Approximate values: calculated results with some random noise added.

Applied to the arsenic impurity occupying silicon site 4 in plane 4, surrounded by 4 Si, at an amorphous Ti₀.₅₀Si₀.₅₀ contact on silicon (sample 14), approximate r2SCAN (Ansatz, on VASP's structure) gives the shift of the electron barrier as about -0.36 eV.
In the case of As for Ge in plane 3 (site 4, with 4 Si as neighbours) at a contact of amorphous Ni0.50(Si,Ge)0.50 on Si0.5Ge0.5, sample 2, the shift of the electron barrier from approximate r2SCAN (VASP, unrelaxed) is about -0.7 eV.
This section concerns S-doped a-Ti₀.₃₃Si₀.₆₇/Si contact sample 3 (dopant on Si site 2, layer 1, coordination: 1 Ti + 4 Si), whose shift of the electron barrier in approximate HSE06 with spin–orbit coupling is -0.35 eV.
The approximate r2SCAN (VASP, unrelaxed, k points: 2) result for the shift of the electron barrier of Ga-doped a-Ti₀.₅₀Si₀.₅₀/Si contact sample 14 (dopant on Si site 3, layer 2, coordination: 2 Ti + 4 Si) is about 0.11 eV.
The approximate r2SCAN (VASP, unrelaxed, k points: 2) data give the shift of the electron barrier for the As_Ge substitutional defect with 7 Ti, 1 Ge and 1 Si neighbours in the a-Ti₀.₅₀(Si,Ge)0.50 contact layer on Si₀.₅Ge₀.₅ (site 6 of sample 4) as about 0.04 eV.
Note on the antimony impurity occupying silicon site 1 in plane 5, surrounded by 4 Si, at an amorphous Ti₀.₅₀Si₀.₅₀ contact on silicon (sample 14): shift of the electron barrier with approximate r2SCAN (VASP, relaxed) is -0.8 eV.
Checked the approximate HSE06 with spin–orbit coupling shift of the electron barrier for the phosphorus impurity occupying silicon site 1 in plane 4, surrounded by 4 Si, at an amorphous Co₀.₅₀Si₀.₅₀ contact on silicon (sample 1) and got about -0.76 eV.
The short answer is that the approximate HSE06 (VASP, unrelaxed) shift of the electron barrier for an amorphous Mo₀.₃₃Si₀.₆₇ contact on Si (sample 3) with Al at void site 2 of the film, next to 1 Mo and 5 Si atoms is -0.34 eV.
What does approximate r2SCAN (Ansatz, on VASP's structure) give for the shift of the electron barrier of the As-doped a-Ti₀.₅₀(Si,Ge)0.50/Si₀.₅Ge₀.₅ contact (sample 2, dopant on Ge site 3 in plane 4, with 1 Ge and 3 Si neighbors)? about -0.3 eV.
In this work, the shift of the electron barrier for In for Si in plane 2 (site 4, with 1 Ti and 4 Si as neighbours) at a contact of amorphous Ti0.50Si0.50 on Si, sample 4 at the approximate r2SCAN (VASP, relaxed, spin orbit: False) level is 0.17 eV.
Next is B-doped a-Ti₀.₅₀Si₀.₅₀/Si contact sample 14 (dopant on Si site 3, layer 1, coordination: 4 Ti + 2 Si), where approximate r2SCAN (VASP, unrelaxed, k points: 4) puts the shift of the electron barrier at 0.10 eV.
Based on approximate r2SCAN (Ansatz, on VASP's structure), the shift of the electron barrier for B for Si in plane 3 (site 1, with 4 Si as neighbours) at a contact of amorphous Ti0.50Si0.50 on Si, sample 5 is estimated at about 0.5 eV.
Modelling sample 4 of the junction between amorphous Ti₀.₅₀(Si,Ge)0.50 and the underlying Si₀.₅Ge₀.₅ with one B atom in an interstice of the film (site 3, coordination shell of 1 Ti, 2 Ge and 1 Si) with approximate r2SCAN (Ansatz, unrelaxed), one finds that the shift of the electron barrier is -0.10 eV.
Turning to P_Si in the film at the a-Ti₀.₅₀Si₀.₅₀/Si interface (sample 4, site 1, neighbors: 1 Ti, 3 Si), the approximate HSE06 with spin–orbit coupling shift of the electron barrier amounts to about 0.01 eV.
